Machine-learning estimates, not calculations

rhombohedral KHoS<sub>2</sub> (10-14)/antifluorite sodium telluride (111)
functional: ML-estimated r2SCAN+rVV10
separation work: 0.46 J m⁻²

palladium (111) on a TaN-terminated ε-Fe2N-structured ditantalum nitride (11−21) substrate
functional: ML-estimated r2SCAN+rVV10
remark: this method has passed no lab check, and failed one on pairs that react
ideal work of separation (W<sub>sep</sub>): 4.6 J m⁻²

hcp lutetium (0001)/β-Mg<sub>2</sub>V<sub>2</sub>O<sub>7</sub> (001)
functional: ML-estimated r2SCAN+rVV10
remark: this method failed a lab check: work of separation
separation work: 3.14 J m⁻²

hexagonal titanium (0001)/perovskite SrBiO<sub>3</sub> (011)
functional: ML-estimated r2SCAN+rVV10
remark: this method failed a lab check: work of separation
separation work: 5.7 J m⁻²

hexagonal tantalum disilicide (0001)/cubic iron (110)
functional: ML-estimated r2SCAN+rVV10
separation work: 5.04 J m⁻²

I-42d CuGaS2(110) on Pnma GdGaO3(100)
functional: ML-estimated r2SCAN+rVV10
separation work: 1.33 J m⁻²

P43212 Cu2S(101) on R-3m Ba3Nb2O8(01-12)
functional: ML-estimated r2SCAN+rVV10
separation work: 0.52 J m⁻²

hexagonal strontium (10-11)/fcc copper (110)
functional: ML-estimated r2SCAN+rVV10
separation work: 1.99 J m⁻²

rhombohedral B<sub>13</sub>C<sub>2</sub> (0001)/cubic calcium sulfide (100)
functional: ML-estimated r2SCAN+rVV10
remark: this method failed a lab check: work of separation
separation work: 0.93 J m⁻²

L12 NbIr<sub>3</sub> (100)/bcc tantalum (110)
functional: ML-estimated r2SCAN+rVV10
separation work: 6.72 J m⁻²

I4/mcm Co2B(101) on P213 RuSi(110)
functional: ML-estimated r2SCAN+rVV10
remark: this method failed a lab check: work of separation
separation work: 4.61 J m⁻²

rutile ruthenium dioxide (100)/hexagonal rhenium (10-10)
functional: ML-estimated r2SCAN+rVV10
separation work: 4.02 J m⁻²

tetragonal tantalum tetratelluride (110)/cubic aluminum phosphide (110)
functional: ML-estimated r2SCAN+rVV10
remark: this method failed a lab check: work of separation
separation work: 0.59 J m⁻²

monoclinic Ag<sub>2</sub>ZnSiO<sub>4</sub> (010)/orthorhombic InGaN<sub>2</sub> (010) [wurtzite (10-10)]
functional: ML-estimated r2SCAN+rVV10
separation work: 2.41 J m⁻²

trigonal silica (10-10)/orthorhombic Na<sub>2</sub>PtO<sub>2</sub> (011)
functional: ML-estimated r2SCAN+rVV10
separation work: 2.7 J m⁻²

Pm-3m ScF3(110) on I-42d CuInS2(110)
functional: ML-estimated r2SCAN+rVV10
separation work: 1.09 J m⁻²

rhombohedral nickel carbide (01-12)/cubic potassium bromide (110)
functional: ML-estimated r2SCAN+rVV10
remark: this method failed a lab check: work of separation
separation work: 0.8 J m⁻²

P63/mmc Be(0001) on P63/mmc BN(0001)
functional: ML-estimated r2SCAN+rVV10
remark: this method failed a lab check: work of separation
separation work: 0.4 J m⁻²

orthorhombic nickel monosilicide (011)/rhombohedral RbLaO<sub>2</sub> (0001)
functional: ML-estimated r2SCAN+rVV10
remark: this method failed a lab check: work of separation
separation work: 0.48 J m⁻²

antiperovskite Ti<sub>3</sub>AlN (100)/cubic calcium sulfide (100)
functional: ML-estimated r2SCAN+rVV10
remark: this method failed a lab check: work of separation
separation work: 1.34 J m⁻²

hexagonal Ti<sub>3</sub>Se<sub>4</sub> (10-10)/tetragonal Ti<sub>4</sub>O<sub>5</sub> (101)
functional: ML-estimated r2SCAN+rVV10
separation work: 2.2 J m⁻²

gallium (010) on a rock salt-structured strontium oxide (001) substrate
functional: ML-estimated r2SCAN+rVV10
remark: this method failed a lab check: a work of adhesion's change between two substrates
ideal work of separation (W<sub>sep</sub>): 0.81 J m⁻²

tetragonal tin(IV) fluoride (001)/cubic barium stannate (100)
functional: ML-estimated r2SCAN+rVV10
separation work: 0.41 J m⁻²

monoclinic niobium diantimonide (10-1)/rhombohedral potassium bromate (11-20)
functional: ML-estimated r2SCAN+rVV10
remark: this method failed a lab check: work of separation
separation work: 0.51 J m⁻²

P-6m2 NbN(10-11) on R-3m GeSb2Te4(0001)
functional: ML-estimated r2SCAN+rVV10
remark: this method failed a lab check: work of separation
separation work: 1.8 J m⁻²

cubic barium zirconate (110)/tetragonal silver gallium selenide (101)
functional: ML-estimated r2SCAN+rVV10
separation work: 0.8 J m⁻²

P63/mmc Mg(0001) on P-6m2 WC(10-10)
functional: ML-estimated r2SCAN+rVV10
separation work: 2.73 J m⁻²

orthorhombic Ru<sub>4</sub>Si<sub>3</sub> (001)/orthorhombic magnesium germanium nitride (010)
functional: ML-estimated r2SCAN+rVV10
remark: this method failed a lab check: work of separation
separation work: 2.34 J m⁻²

tetragonal niobium phosphide (103)/MAX-phase Ti<sub>2</sub>GaN (0001)
functional: ML-estimated r2SCAN+rVV10
separation work: 4.39 J m⁻²

monoclinic LSO (10-1)/rhombohedral SrNiF<sub>6</sub> (11-20)
functional: ML-estimated r2SCAN+rVV10
separation work: 1.08 J m⁻²

PbFCl-type lanthanum fluorosulfide (001)/perovskite potassium magnesium hydride (110)
functional: ML-estimated r2SCAN+rVV10
separation work: 1.04 J m⁻²

orthorhombic trinickel boride (011)/hexagonal nickel antimonide (10-10)
functional: ML-estimated r2SCAN+rVV10
separation work: 2.64 J m⁻²